Estimated by a model fitted to DFT

ML-estimated r²SCAN+rVV10 predicts that a LaSF(101) [P4/nmm]/Ba$_3$In$_2$O$_6$(001) [I4/mmm] junction has a W$_{sep}$ of 0.9 J/m².
ML-estimated r²SCAN+rVV10 gives P63/mmc La(0001) on R-3m PtTe(0001) a W$_{sep}$ of 2.16 J/m².
ML-estimated r²SCAN+rVV10 gives a Re(10-11) [P6$_3$/mmc]/LaRh$_2$(111) [Fd-3m] junction a W$_{sep}$ of 3.58 J/m².
ML-estimated r²SCAN+rVV10 predicts that a LaRh(010) [Cmcm]/Ta$_2$Se(001) [P4/nmm] junction has a W$_{sep}$ of 0.96 J/m².
ML-estimated r²SCAN+rVV10 gives an YPt$_2$(100) [Fd-3m]/CuBr(100) [F-43m] junction (remark: this method failed a lab check: work of separation) a W$_{sep}$ of 1.89 J/m².
ML-estimated r²SCAN+rVV10 predicts that Immm K2PtS2(001) on I-42m NiSi3P4(100) has a W$_{sep}$ of 0.35 J/m².
ML-estimated r²SCAN+rVV10 gives a PaIr$_3$(110) [Pm-3m]/Ba$_2$SnO$_4$(001) [I4/mmm] junction (remark: this method failed a lab check: work of separation) a W$_{sep}$ of 1.27 J/m².
ML-estimated r²SCAN+rVV10 gives Cmcm CrB(111) on Pm-3m YbPd(111) a W$_{sep}$ of 2.85 J/m².
ML-estimated r²SCAN+rVV10 predicts that an IrGe(101) [Pnma]/KNdTe$_2$(10-11) [R-3m] junction (remark: this method failed a lab check: work of separation) has a W$_{sep}$ of 1 J/m².
ML-estimated r²SCAN+rVV10 gives Pmmn TaNi3(010) on P-62m CaAgP(10-10) (remark: this method failed a lab check: work of separation) a W$_{sep}$ of 3.31 J/m².
ML-estimated r²SCAN+rVV10 predicts that a LiF(100) [Fm-3m]/InAs(100) [F-43m] junction has a W$_{sep}$ of 0.29 J/m².
ML-estimated r²SCAN+rVV10 predicts that an YbHg(110) [Pm-3m]/PdCu$_3$(111) [Pm-3m] junction has a W$_{sep}$ of 2.71 J/m².
ML-estimated r²SCAN+rVV10 gives a HgCdTe$_2$(100) [P-4m2] [zincblende (110)]/MgWO$_4$(010) [P2/c] junction a W$_{sep}$ of 0.25 J/m².
ML-estimated r²SCAN+rVV10 predicts that a ThP(100) [Fm-3m]/MgPd(110) [Pm-3m] junction has a W$_{sep}$ of 1.72 J/m².
ML-estimated r²SCAN+rVV10 predicts that a SrHg(100) [Pm-3m]/NdB$_3$O$_6$(10-1) [C2/c] junction (remark: this method failed a lab check: work of separation) has a W$_{sep}$ of 1.06 J/m².
ML-estimated r²SCAN+rVV10 predicts that a SiO$_2$(100) [I-42d]/LiOH(001) [P4/nmm] junction has a W$_{sep}$ of 0.37 J/m².
ML-estimated r²SCAN+rVV10 gives P63/mmc V2AlC(0001) on Amm2 BaTiO3(100) (remark: this method failed a lab check: work of separation) a W$_{sep}$ of 3.19 J/m².
ML-estimated r²SCAN+rVV10 predicts that a PbTiO$_3$(100) [P4mm]/CuSbS$_2$(001) [Pnma] junction has a W$_{sep}$ of 0.56 J/m².
ML-estimated r²SCAN+rVV10 predicts that Fm-3m Ir(100) on I-43m Li3NbO4(100) (remark: this method failed a lab check: work of separation) has a W$_{sep}$ of 1 J/m².
ML-estimated r²SCAN+rVV10 gives a Sn(100) [I4$_1$/amd]/CaCd$_2$Sb$_2$(01-11) [P-3m1] junction (remark: this method failed a lab check: work of separation) a W$_{sep}$ of 0.67 J/m².
ML-estimated r²SCAN+rVV10 predicts that an Y$_2$BiO$_2$(101) [I4/mmm]/RbYS$_2$(0001) [R-3m] junction (remark: this method failed a lab check: work of separation) has a W$_{sep}$ of 0.7 J/m².
ML-estimated r²SCAN+rVV10 gives a HfSi(110) [Pnma]/K$_3$AuO(100) [Pm-3m] junction (remark: this method failed a lab check: work of separation) a W$_{sep}$ of 0.82 J/m².
ML-estimated r²SCAN+rVV10 gives an AgGaTe$_2$(101) [I-42d]/ZrO$_2$(111) [Fm-3m] junction a W$_{sep}$ of 0.37 J/m².
ML-estimated r²SCAN+rVV10 predicts that a PrHg(100) [Pm-3m]/B$_{13}$C$_2$(01-12) [R-3m] junction has a W$_{sep}$ of 3.96 J/m².
ML-estimated r²SCAN+rVV10 gives a RbBr(100) [Fm-3m]/Y$_2$Ge$_2$O$_7$(001) [P4$_3$2$_1$2] junction a W$_{sep}$ of 0.56 J/m².
ML-estimated r²SCAN+rVV10 predicts that Pm-3m ScPt3(111) on I4/mcm CuAl2(110) has a W$_{sep}$ of 3.89 J/m².
ML-estimated r²SCAN+rVV10 gives Pnma NiGe(001) on Pnnm PtGe2(101) a W$_{sep}$ of 2.05 J/m².
ML-estimated r²SCAN+rVV10 predicts that a LaZn(111) [Pm-3m]/CoSn(20-21) [P6/mmm] junction has a W$_{sep}$ of 2.46 J/m².
ML-estimated r²SCAN+rVV10 predicts that a CoGa(110) [Pm-3m]/VNi$_3$(112) [I4/mmm] junction has a W$_{sep}$ of 4.33 J/m².
ML-estimated r²SCAN+rVV10 predicts that a Mo$_5$Si$_3$(110) [I4/mcm]/AgCuS(001) [Cmcm] junction (remark: this method failed a lab check: work of separation) has a W$_{sep}$ of 2.95 J/m².
ML-estimated r²SCAN+rVV10 gives a NiB(111) [Cmcm]/ZrS$_2$(0001) [P-3m1] junction (remark: this method failed a lab check: work of separation) a W$_{sep}$ of 0.42 J/m².
ML-estimated r²SCAN+rVV10 gives a Ga$_2$O$_3$(01-12) [R-3c]/LuNbO$_4$(010) [C2/c] junction a W$_{sep}$ of 1.89 J/m².